According to ML-r2SCAN, the (001) surface of Ba2AgReN4 (P21/m) has an ionization potential of 2.86 eV.

According to ML-r2SCAN with HSE06 band edges, InP(100) contacted by VIr (remark: this method failed a lab check) has a φBn of 0.36 eV.

At the ML-HSE06+D3 level, monoclinic UPt₂O₅ (#13) shows an estimated band gap Eg of 1.66 eV.

According to an ML model of a learned potential, melt-quenched amorphous Si₀.₇₈Ti₀.₂₂O₁.₂₁₇N₀.₅₂₂ has a density of 2.77 g cm⁻³.

At the ML-r2SCAN with HSE06 band edges level, the Gd self-interstitial in rhombohedral AlScGd₂O₆ (#146) (remark: further charges may be stable) shows an ε(0/-) − Ev of 5.56 eV.

According to ML-r2SCAN, orthorhombic Ce₈Ge₁₅Pd₁₂Rh₅ (#72) has a plasma frequency of 1.96 eV.

At the ML-r2SCAN level, hexagonal U₃Ga₄Si₈Ir₁₈ (#187) shows a G of 107 GPa.

According to ML-r2SCAN, triclinic Al₉As₈N (#1) has an estimated band gap Eg of 1.36 eV.